Rough figures, taken from calculations and perturbed at random.

The value we adopt for the approximate HSE migration barrier within the (0 0 1) plane of diffusion of interstitial Be in bulk 2H-MoS2 (P63/mmc, q = +2) is 0.23 eV.
At the approximate r²SCAN level, the three-dimensional migration energy for Ge migration by the vacancy mechanism in GaSb (F-43m, zinc-blende, on Ga's site, paired with a vacancy of Ga, charge -2) is about 1.93 eV.
Our approximate r²SCAN estimate of the Em along [0 0 1] for Au migration by the interstitial mechanism in SnO2 (P42/mnm, rutile, charge +3) is about 1.1 eV.
Property: three-dimensional migration energy; system: vacancy-assisted diffusion of substitutional N on As sites in AlAs (q = -1); approximate HSE value: about 2.74 eV.
The predicted three-dimensional migration energy for vacancy-assisted diffusion of substitutional Sr on Ti sites in rutile TiO2 (P42/mnm, q = -6) (remark: The guest and the vacancy have formal charges of one sign, so they may repel, and be kept together only by the definition), using approximate HSE, is 2.11 eV.
